Machine-learning estimates, not calculations

[ML-HSE06] HfZrO4 in Pc, Se on O's site next to interstitial Li, an ordered alloy (remark: shallow levels aren't counted): transition level above valence band (+1/-1) = 5.08 eV
[ML-HSE06] wurtzite GaN in P63mc, In on Ga's site next to interstitial Cl (remark: shallow levels aren't counted): transition level above valence band (+1/0) = 2.3 eV
[ML-predicted HSE06] α-quartz SiO2, C on Si's site next to interstitial Cr (remark: shallow levels aren't counted): ε(-1/-2) above the valence band maximum = 7.29 eV
[surrogate HSE06] silicon, nearest-neighbor pair of a Ni interstitial and a Pt atom occupying a Si site (remark: shallow levels aren't counted): ε(+1/0) referenced to the valence band edge = 0.25 eV
[ML-predicted HSE06] 4H-SiC in P63mc, substitutional Sn on the C site as a nearest neighbour of a single F interstitial (remark: shallow levels aren't counted): +1/0 charge-state transition energy above the VBM = 1.15 eV
[ML-estimated HSE06] hexagonal BN, nearest-neighbor pair of substitutional tin on the boron sublattice and a phosphorus atom occupying a boron site (remark: shallow levels aren't counted): thermodynamic +1/-1 level above the valence band = 3.78 eV
[ML-HSE06] HfO2 in Pca21, sulfur replacing an oxygen atom next to tantalum substituting for hafnium (remark: shallow levels aren't counted): transition level above valence band (-2/-3) = 5.24 eV
[ML-estimated HSE06] ZnTe in F-43m, complex of one Ti atom in place of a host Zn atom and Ca at a site normally held by Zn at nearest-neighbour separation (remark: shallow levels aren't counted): thermodynamic +2/+1 level above the valence band = 0.44 eV
[estimated HSE06] InGaZnO4 in P2/m, complex of the Mn-on-Zn substitution and Ti occupying one Ga site at nearest-neighbour separation, an ordered alloy (remark: shallow levels aren't counted): E(+2/+1) − E_VBM = 0.88 eV
[estimated HSE06] hexagonal La2O3 in P-3m1, nearest-neighbour pair of Al substituting for La and the Mg-on-La substitution (remark: shallow levels aren't counted): transition level above valence band (-1/-2) = 5.05 eV
[ML-estimated HSE06] beta-Si3N4 in P63/m, vacant N site and a vacancy on the Si sublattice on neighbouring sites (remark: shallow levels aren't counted): (+2/+1) level measured from the valence band maximum = 0.53 eV
[surrogate HSE06] monoclinic ZrO2, Ba on Zr's site next to interstitial F (remark: shallow levels aren't counted): -1/-3 thermodynamic level (from VBM) = 2.28 eV
[estimated HSE06] β-Ga2O3, As atom occupying a Ga site paired with S substituting for O (remark: shallow levels aren't counted): E(+6/+4) − E_VBM = 0.72 eV
[surrogate HSE06] α-Al2O3, P_Al-Fe_i pair (remark: shallow levels aren't counted): transition level for -3/-4 relative to the VBM = 7.42 eV
[estimated HSE06] rutile TiO2, nearest-neighbour configuration of a single Ta atom replacing Ti and one Cr atom in an interstitial position (remark: shallow levels aren't counted): location of ε(+4/+3) above the valence band edge = 1.54 eV
[ML-predicted HSE06] orthorhombic Si2N2O, nearest-neighbor pair of a Sc_Si substitution and a N_O substitution (remark: shallow levels aren't counted): location of ε(+1/0) above the valence band edge = 0.88 eV
[ML-HSE06] rhombohedral LaAlO3 in R-3c, Al on La's site next to Be on Al's site (remark: shallow levels aren't counted): transition level above valence band (-1/-2) = 5.09 eV
[estimated HSE06 hybrid DFT] diamond-cubic Ge in Fd-3m, Sn on Ge's site next to interstitial vanadium (V, which isn't a vacancy) (remark: shallow levels aren't counted): transition level above valence band (+2/+1) = 0.25 eV
[ML-predicted HSE06] CaF2 in Fm-3m, single O interstitial as a nearest neighbour of the Se_F substitutional defect (remark: shallow levels aren't counted): transition level above valence band (+4/+3) = 0.32 eV
[surrogate HSE06] hafnon, HfSiO4, La on Hf's site next to Zn on Hf's site (remark: shallow levels aren't counted): thermodynamic +1/0 level above the valence band = 0.3 eV
[ML-estimated HSE06] zircon (ZrSiO4), Sr-on-Si substitution adjacent to the P-on-Zr substitution (remark: shallow levels aren't counted): ε(+2/+1) referenced to the valence band edge = 0.77 eV